We used a machine-learned model to estimate what the named method would give for every value below; these are not calculations or measurements. Some random noise has been added.

For the work of separation (relaxed, with the impurity staying on whichever surface gives the lower energy) of the Cr(110)-on-rock salt-type NaF(001) interface carrying F at an areal density of 8.0 nm^-2 (remark: this method failed a lab check: a work of adhesion's change between two substrates), estimated r²SCAN+rVV10 yields about 0.5 J m-2.
Method: estimated r²SCAN; property: segregation energy; structure: the Hf interstitial at the interface of SiGe(100) with an overlayer of Sb (arsenic type) (remark: an idealized interface); value: -3.0 eV.
Using estimated HSE06, we find that the binding energy (positive if they attract) (between neutral defects) for a complex of Nb at an interstitial site and a Sr-on-Al substitution in θ-Al2O3 (C2/m, No. 12) is 6.1 eV.
Estimated r²SCAN puts the bulk-to-interface transfer energy (dopant energy at the best interface site minus that in the semiconductor) for a substitutional Se atom at the boundary between Ge(111) and a film of Nb<sub>3</sub>Au<sub>2</sub> (remark: an idealized interface) at about -3.45 eV.
Estimated HSE06 puts the stepwise interstitial binding energy for a single C interstitial added to the vacancy-centred B4V cluster in diamond-cubic germanium (remark: all defects neutral) at about 3.8 eV.
Estimated binding energy of the complex (neutral defects, energy cost of separating the pair) for Sb_{C}–Clᵢ in C (Fd3̄m) (estimated HSE06): about 4.13 eV.
Our estimated HSE06 estimate of the E$_{bind}$ for neutral pair from neutral constituents (> 0 is attractive) for a Be–F defect pair (Be$_{Si}$–F$_{i}$) in zinc-blende Si$_{0.5}$Ge$_{0.5}$ (compositionally ordered alloy) is about 1.7 eV.
If estimated r²SCAN is used for Ir(001) on lithium metasilicate-type Li<sub>2</sub>SiO<sub>3</sub>(100) with a sheet density of 2.7e14 Cl atoms per cm² trapped beneath the film (remark: not checked against measurements), the resulting interfacial work of separation (both surfaces relaxed, impurity retained by the one that binds it more strongly) is 0.1 J m-2.
